an ML model of a dielectric-dependent hybrid with spin–orbit coupling predicts that β-Al0.25Ga1.75O3/β-Al0.75In0.5Ga0.75O3 on β-Al1.5Ga0.5O3(−201) (remark: this method failed a lab check) has an electron barrier from the first layer into the second of -0.13 eV.
ML-r²SCAN+rVV10 gives Ca₂HgZrS₅ (No. 36) (300 K) an isotopically pure lattice thermal conductivity of 0.96 W/(m K).
ML-HSE06 gives K₄PbI₆ (No. 55) a predicted band gap of 3.93 eV.
ML-r2SCAN gives Y7Ni2S2 (Imm2) a shear modulus of 34.6 GPa.
ML-r²SCAN+rVV10 with HSE06 band edges gives a PdTe₂(0001) [P3̄m1]/Rb₂O(111) [Fm3̄m] stack (remark: this method failed a lab check) an electron barrier of 2.08 eV.
ML-HSE06 with spin–orbit coupling gives Zn0.1875Mg0.8125S/In0.125Al0.875As on Ge(110) (remark: this method failed a lab check) an electron barrier from the first layer into the second of -0.13 eV.
ML-r²SCAN+rVV10 gives Pb₄SnSe₅(112̄0) surface (No. 166) an ionization energy of 4.59 eV.
ML-r2SCAN gives the interface between crystalline TiYC₂ and a-HfO₂ (remark: a learned potential made the glass) a unrelaxed work of separation of 3.53 J/m².
an ML model of a learned potential predicts that amorphous 83MgO·17Al₂O₃ has a density of 2.91 g/cm³.
ML-r2SCAN gives Sr₂NdOsO₆ (No. 225) (remark: 4f levels left out) a predicted band gap of 0.77 eV.
ML-r²SCAN+rVV10 predicts that the Na(110)–Mo₅Si₃(101) interface (remark: this method failed a lab check) has a work of separation of 1.43 J/m².
ML-r²SCAN+rVV10 predicts that the Ag(001)–Ru-terminated RuSi(111) interface (remark: this method failed a lab check) has a work of separation of 2.34 J/m².